A fitted model's guesses for real and hypothetical materials (not calculations)

1. LiIn2SnBr5 (Cmc21): ML-r2SCAN+rVV10 splitting between the lowest and second-lowest conduction bands 0.2 eV
2. monoclinic C$_{4}$H$_{12}$F$_{10}$Ag$_{2}$Th$_{2}$ (P2$_{1}$/c, No. 14): ML-r2SCAN+rVV10 splitting between the lowest and second-lowest conduction bands 0.1 eV
3. Rb3HSe (Pm-3m): ML-r2SCAN+rVV10 splitting between the lowest and second-lowest conduction bands 0.3 eV
4. monoclinic AuRuBi$_{3}$Sn$_{3}$F$_{28}$ (P2$_{1}$, No. 4): ML-DFT (r2SCAN) splitting between the lowest and second-lowest conduction bands 0.1 eV
5. triclinic B$_{14}$H$_{19}$N$_{7}$ (P-1, No. 2): ML-r2SCAN+rVV10 splitting between the lowest and second-lowest conduction bands 0.1 eV
6. orthorhombic NaScB$_{4}$H$_{16}$ (Ccc2, No. 37): ML-DFT (r2SCAN) splitting between the lowest and second-lowest conduction bands 0.0 eV
7. LiTiCoPb (F-43m): ML-DFT (r2SCAN) splitting between the lowest and second-lowest conduction bands 0.3 eV
8. triclinic Ag$_{12}$Ge$_{3}$Rh$_{2}$O$_{15}$ (P-1, No. 2): ML-DFT (r2SCAN) splitting between the lowest and second-lowest conduction bands 1.1 eV
9. monoclinic Na$_{2}$Li$_{6}$Ti$_{2}$Te$_{2}$Pd$_{6}$S$_{9}$ (P2$_{1}$, No. 4): ML-DFT (r2SCAN) splitting between the lowest and second-lowest conduction bands 0.0 eV
10. Ga6Ge4Te4S (I213): ML-r2SCAN+rVV10 splitting between the lowest and second-lowest conduction bands 0.1 eV
11. triclinic HfDy$_{2}$Sm$_{3}$Cs$_{3}$As$_{12}$O$_{41}$ (P-1, No. 2): ML-DFT (r2SCAN) splitting between the lowest and second-lowest conduction bands 0.6 eV
12. tetragonal MoIn$_{2}$O$_{6}$ (P4$_{2}$/mnm, No. 136): ML-DFT (r2SCAN) splitting between the lowest and second-lowest conduction bands 0.7 eV
13. CaPbCu2SnTe4 (P-3m1): ML-r2SCAN+rVV10 splitting between the lowest and second-lowest conduction bands 0.3 eV
14. triclinic C$_{16}$H$_{10}$Br$_{12}$ (P-1, No. 2): ML-r2SCAN+rVV10 splitting between the lowest and second-lowest conduction bands 0.2 eV
15. C25H31O2Rh (P1): ML-r2SCAN+rVV10 splitting between the lowest and second-lowest conduction bands 0.3 eV
16. orthorhombic PdNa$_{2}$Cl$_{4}$ (Aea2, No. 41): ML-r2SCAN+rVV10 splitting between the lowest and second-lowest conduction bands 3.4 eV
17. orthorhombic Hg$_{5}$Sn$_{2}$Nd$_{3}$Rb$_{3}$Se$_{11}$ (Cmcm, No. 63): ML-r2SCAN+rVV10 splitting between the lowest and second-lowest conduction bands 0.1 eV
18. TaPtMn (F-43m): ML-DFT (r2SCAN) splitting between the lowest and second-lowest conduction bands 0.4 eV
19. monoclinic Al$_{4}$AsP$_{3}$S$_{16}$ (P2$_{1}$/c, No. 14): ML-DFT (r2SCAN) splitting between the lowest and second-lowest conduction bands 0.0 eV
20. orthorhombic SrBaGe (Pnma, No. 62): ML-DFT (r2SCAN) splitting between the lowest and second-lowest conduction bands 0.3 eV
21. BiGaCo2S6 (P21/m): ML-DFT (r2SCAN) splitting between the lowest and second-lowest conduction bands 0.1 eV
22. tetragonal PbGe$_{4}$Si$_{3}$ (I-42m, No. 121): ML-r2SCAN+rVV10 splitting between the lowest and second-lowest conduction bands 0.1 eV
23. monoclinic Cd$_{2}$Na$_{2}$Se$_{2}$Te (C2/m, No. 12): ML-r2SCAN+rVV10 splitting between the lowest and second-lowest conduction bands 1.4 eV
24. orthorhombic LiBiSrS$_{3}$ (Pnma, No. 62): ML-DFT (r2SCAN) splitting between the lowest and second-lowest conduction bands 0.0 eV